Task: estimate the ML-r2SCAN with HSE06 band edges result for Zr substituting for Sc in monoclinic TaScO$_{4}$ [P2/c] (remark: further charges may be stable).
Answer: (0/+) thermodynamic transition level above the valence band edge 5.14 eV

Task: estimate the ML-DFT-r2SCAN result for monoclinic Hg$_{2}$Ge$_{2}$Sb$_{2}$O$_{11}$ [C2/m].
Answer: estimated energy gap 1.34 eV

Task: estimate the ML-r2SCAN+rVV10 result for NiAl(110) on Ca-ended CaTiO3(010) (orthorhombic perovskite structure) (remark: this method failed a lab check).
Answer: work of interfacial separation per unit area 1.15 J m-2

Task: estimate the ML-DFT-r2SCAN result for monoclinic CoY$_{2}$GeSi [C2/m].
Answer: G-modulus 64 GPa

Task: estimate the ML-r2SCANh result for rhombohedral Al$_{4}$Mg$_{3}$C$_{4}$S [R$\bar{3}$m] (remark: without LO-TO splitting).
Answer: top zone-centre optical mode 730 1/cm

Q: What does ML-DFT-r2SCAN give for the SnV–a-SiO$_{2}$ interface (remark: a learned potential made the glass; this method failed a lab check)?
A: The effective work function is 4.37 eV.

Task: estimate the ML-DFT-r2SCAN result for tetragonal GaMg$_{2}$LiS$_{4}$ [I$\bar{4}$].
Answer: estimated energy gap 3.74 eV

Q: What does ML-r2SCAN+rVV10 give for tetragonal CsAuCl$_{3}$(001)/cubic Ge(110) (remark: this method failed a lab check)?
A: The interface separation energy is 0.46 J m-2.

Q: What does ML-r2SCAN with HSE06 band edges give for N substituting for O in monoclinic TaLuO$_{4}$ [P2/c] (Δμ at the growth limit of lowest defect ΔH$_{f}$) (remark: further charges may be stable)?
A: The formation energy with the Fermi level at midgap is 1.35 eV.

Q: What does ML-DFT-r2SCAN give for orthorhombic Bi$_{8}$Cd$_{2}$YLa$_{3}$ [Imm2]?
A: The bulk modulus B$_{0}$ is 50.6 GPa.

Q: What does ML-DFT-r2SCAN give for orthorhombic Hf$_{2}$BiPrO$_{7}$ [Ima2] (300 K)?
A: The monoisotopic lattice thermal conductivity is 1.25 W/m·K.

Q: What does ML-r2SCAN with HSE06's shift give for amorphous Sn52Hf23In13W12 oxide (remark: a learned potential made the glass; this method failed a lab check)?
A: The estimated Tauc gap energy E$_{T}$ is 3.47 eV.

Q: What does ML-DFT-HSE06 give for Sc substituting for Sr in cubic SrSe [Fm$\bar{3}$m] (remark: further charges may be stable)?
A: The (0/+) thermodynamic transition level above the valence band edge is 2.74 eV.

Task: estimate the ML-r2SCAN with HSE06 band edges result for Ta3Sb on c-BN(001) (remark: this method failed a lab check).
Answer: n-type Schottky barrier 3.34 eV

Q: What does ML-r2SCAN+rVV10 with HSE06 band edges give for monolayer SnSe on Sn(100) (remark: this method failed a lab check)?
A: The n-type Schottky barrier is 0.72 eV.

Q: What does ML-r2SCAN with hybrid band edges give for an a-Ta$_{0.6}$Zr$_{0.4}$O$_{2.3}$/Ge$_{7}$Sn stack (remark: a learned potential made the glass; this method failed a lab check)?
A: The electron injection barrier is 2.20 eV.